Please note that all values here are machine-learned estimates of the indicated method's results, not actual calculations or measurements. Some random noise has been added.

ML-HSE06 predicts the incremental interstitial binding energy for the complex formed when interstitial Nb joins a vacancy with four As on neighbouring lattice sites in diamond-cubic Ge (Fd-3m) (remark: all defects neutral) to be 2.0 eV.
ML-r2SCAN predicts the segregation energy for Na on Si(110) with substitutional B on the Si site at the interface (remark: an idealized interface) to be about 0.0 eV.
For La(001) on GaN(11-20) with 7.9 atoms of B per square nanometre where the two meet (remark: not checked against measurements), the ML-r2SCAN interfacial work of separation is about 1.8 J/m2.
For the impurity-modified work of separation for baddeleyite-type HfO2(-111) coated with Pd(001), with F at an areal density of 11.5 nm^-2 at the boundary (remark: this method failed a lab check: a work of adhesion's change between two substrates), the ML-r²SCAN+rVV10 value is 1.8 J/m2.
For the chromium-oxygen pair (Cr_Si–O_i) in 4H-carborundum, the complex binding energy (neutral defects, energy released on pairing) expected from ML-HSE06 is about 1.33 eV.
Our ML-r2SCAN estimate of the segregation energy (best interface site versus semiconductor bulk, negative values favour pile-up) for the Co interstitial at the plane of contact between Y5Sn3 and Si(100) (remark: an idealized interface) is about -2.0 eV.
The ML-r2SCAN result for the segregation energy per atom (most stable interface position minus a position inside the semiconductor) of a single Mn interstitial at the interface between LaRh2 (relaxed from COD 1539384) and Ge(110) (remark: an idealized interface) is -2.3 eV.
ML-HSE06 puts the association energy (neutral defects, energy cost of separating the pair) for a nearest-neighbor Mg_Ge–Bi_Ge pair in zinc-blende SiGe (F-43m, #216, an ordered alloy) at 1.5 eV.
Result for a Ga-for-W substitution paired with a vanadium-for-W substitution in 2H-tungsten(IV) sulfide, ML-HSE06 level, pair binding energy (energy cost of separating the pair) for neutral defects: 0.4 eV.
Modelling phosphorus on the oxygen site complexed with interstitial fluorine (P$_{O}$–F$_{i}$) in beta-Ga$_{2}$O$_{3}$ (C2/m) with ML-HSE06, one finds that the binding energy (positive if they attract) (between neutral defects) is 1.9 eV.
Question: For Os(0001) bonded to Ni2Si(210) with 1.0e15 H atoms per square centimetre in between (remark: not checked against measurements), what is the relaxed adhesion energy (work per area to split the interface, minimized over which surface keeps the impurity) in ML-r2SCAN? Answer: 2.1 J/m2.
In the ML-r2SCAN description of the Ca/Si(111) heterointerface hosting C on a host lattice site (remark: an idealized interface), the solute segregation energy (energy with the dopant at its preferred interface site less that with it in the semiconductor) is about -0.2 eV.
Based on ML-r2SCAN, the impurity-modified work of separation for MgO(001) coated with CoAl(110), with O at 11.4 atoms per nm² at the boundary (remark: not checked against measurements) is estimated at about 1.3 J/m2.
